Approximate values from a learned model for materials that may not exist (not first-principles results)

InNi2Er (P63/mmc, hexagonal) by ML-DFT-r2SCAN => bulk modulus K 108 GPa
Mn (P4132), dilute S solute by ML-DFT-r2SCAN => solution energy relative to the elemental solute -0.50 eV
Cd2SiO4 (Fddd), interstitial H by an ML model of the study of a defect (r2SCAN, against HSE06's band edges) (remark: further charges may be stable) => defect formation energy at mid-gap under the most favorable growth conditions -0.04 eV
cubic CdSe(110) grown on Ta5Ge3(101) by ML-r2SCAN+rVV10 (remark: this method failed a lab check) => interfacial work of separation 1.94 J m⁻²
YGe3N5 (P213, cubic), Cr_Ge center by ML-r2SCAN with HSE06 band edges (remark: further charges may be stable) => ε(+/0) − Ev 1.56 eV
CuInNi2 (Pmm2, orthorhombic) by ML-DFT-r2SCAN => plasma frequency ωp 5.58 eV
Pb(111)/arsenene monolayer contact by ML-r2SCAN+rVV10 => unrelaxed interfacial cleavage energy 0.41 J m⁻²
K2Se (Fm-3m, cubic), (211) facet, from the bulk band edges by ML-DFT-HSE06 => IP 4.18 eV
Ta2C(01-11)/Cu2ZnGeSe4(101) by ML-r2SCAN+rVV10 with HSE06 band edges (remark: this method failed a lab check) => n-type barrier height 0.08 eV
Sn(100) bonded to GeO2(110) (rutile type) by ML-r2SCAN+rVV10 with HSE06 band edges => n-type barrier height 0.53 eV
Mo7AlDy6S24 (Pmmm, orthorhombic) by ML-DFT-HSE06 (remark: 4f levels left out) => predicted energy band gap 0.38 eV
CdCuClSe3 (Cc, monoclinic), (010) facet by ML-r2SCAN+rVV10 => IP 5.38 eV
monolayer BiOBr on As(0001) by ML-r2SCAN+rVV10 => unrelaxed interfacial cleavage energy 0.24 J m⁻²
Ho2SSe2 (Fddd, orthorhombic), (013) facet by ML-r2SCAN+rVV10 (remark: 4f levels left out) => IP 5.56 eV
Na4InGa3Bi2Sb14 (Pm), temperature: 300 by ML-r2SCAN+rVV10 => directionally averaged lattice thermal conductivity κl at 300 K for a monoisotopic composition (Peierls–Boltzmann equation, r2SCAN) 0.64 W/mK
Co12Cd2Zn6AlSc3 (R3, rhombohedral) by ML-DFT-r2SCAN => predicted energy band gap 0.00 eV